Surrogate-model predictions

At the ML-predicted HSE06 level, one Ga atom in an interstitial position paired with C on the Ga sublattice at nearest-neighbour distance in β-Ga2O3 shows a binding energy evaluated at the host's own trapped hole's level of 0.34 eV. According to surrogate HSE06, Hf on Zn's site next to interstitial Cr in wurtzite ZnO (remark: shallow levels aren't counted) has a transition level below conduction band (+5/+4) of 2.51 eV. At the ML-estimated HSE06 level, a nearest-neighbor pair of a vacant N site and Na in place of one Si atom in sinoite (Si2N2O) shows a binding energy (positive if they attract) (Na_Si(-2) + v_N(0) → Na_Si–v_N(-2)) of 4.62 eV. At the estimated HSE06 level, the Ba_Hf-La_Hf pair in monoclinic HfO2 in P21/c shows a binding energy (positive if they attract) (Ba_Hf(0) + La_Hf(-1) → Ba_Hf–La_Hf(-1)) of 0.5 eV. According to estimated HSE06, iodine on the oxygen site paired with a H_i interstitial in α-Al2O3 (remark: shallow levels aren't counted) has a (+4/+3) level measured from the valence band maximum of 0.11 eV. According to ML-estimated HSE06, a nearest-neighbor pair of a Fe_i interstitial and a Zr atom occupying a Si site in zircon, ZrSiO4 has a binding energy (positive if they attract) (Zr_Si(0) + Fe_i(+1) → Zr_Si–Fe_i(+1)) of 0.35 eV. According to ML-predicted HSE06, the Au_C substitutional defect in the first coordination shell of one C atom in an interstitial position in 4H-SiC in P63mc (remark: shallow levels aren't counted) has a (+2/+1) level measured from the valence band maximum of 0.59 eV. According to surrogate r2SCAN, As on the Mg site paired with a Mg vacancy with charge -1 in MgO in Fm-3m (rock-salt) has a migration enthalpy of 2.41 eV. According to estimated HSE06, migration of interstitial Zr in GaP in F-43m (zinc-blende, charge 0) has a long-range migration barrier of 1.61 eV. At the surrogate HSE06 level, F occupying one O site as a nearest neighbour of B at a site normally held by La in hexagonal La2O3 shows a reaction energy gain for B_La(-2) + F_O(-1) → B_La–F_O(-3) of 0.92 eV. At the ML-predicted HSE06 level, the Cd_Zr-La_Hf complex in HfZrO4 in Pc (an ordered alloy) shows a binding energy (positive if they attract) (Cd_Zr(0) + La_Hf(-1) → Cd_Zr–La_Hf(-1)) of 0.65 eV. According to ML-HSE06, Y-site Hf with an adjacent Y vacancy in the -2 charge state in Y2O3 (bixbyite) has a long-range migration barrier of 3.2 eV. According to surrogate HSE06, B substituting for Si with the As_Si substitutional defect as its nearest neighbour in α-quartz SiO2 in P3221 (remark: shallow levels aren't counted) has a 0/-2 charge-state transition energy above the VBM of 5.4 eV. At the ML-predicted HSE06 hybrid DFT level, the complex formed by interstitial vanadium and a Nb-on-Ti substitution in rutile (TiO$_{2}$) shows a binding energy E$_{b}$ (positive = bound) for Fermi level in the middle of the gap of 0.03 eV. At the surrogate HSE06 level, F on Si's site next to P on Ge's site in zinc-blende SiGe in F-43m (an ordered alloy) shows a binding energy associated with F_Si(-1) + P_Ge(+1) + e⁻ → F_Si–P_Ge(-1) of 1.48 eV. At the estimated HSE06 level, interstitially diffusing Se in charge state -2 in bixbyite Sc2O3 shows a migration barrier of 1.84 eV. At the ML-predicted HSE06 level, a Mn atom occupying a Ge site beside a Ga atom occupying a Ge site in quartz-type GeO2 (remark: shallow levels aren't counted) shows a thermodynamic -1/-2 level above the valence band of 4.78 eV. According to estimated HSE06, Ca on the La sublattice directly beside the Ni_i defect in rhombohedral LaAlO3 in R-3c has a binding energy (Fermi level at mid-gap) of 0.55 eV. According to estimated HSE06, lutetium in place of one silicon atom paired with a V_Hf vacancy in HfSiO4 in I41/amd (remark: shallow levels aren't counted) has a ε(-4/-5) − E_V of 3.09 eV. According to estimated HSE06, Ca(i)^+2 in AlAs in F-43m (zinc-blende) has a kinetic barrier to long-range diffusion of 1.58 eV. According to ML-predicted HSE06, the first-neighbour pair formed by P substituting for B and a single Fe interstitial in h-BN in P63/mmc has a defect-pair binding energy for P_B(+2) + Fe_i(+1) → P_B–Fe_i(+3) of -1.94 eV. At the estimated r2SCAN level, interstitial Ga carrying total charge -1 in silicon shows a rate-limiting migration barrier of 0.83 eV. At the surrogate HSE06 level, the nearest-neighbour pair of Mo substituting for Ga and O occupying one N site in wurtzite GaN (remark: shallow levels aren't counted) shows a transition level above valence band (+1/0) of 2.98 eV. At the estimated HSE06 level, La migration by the interstitial mechanism in ZnS in F-43m (zinc-blende, charge +3) shows a migration energy of 1.36 eV.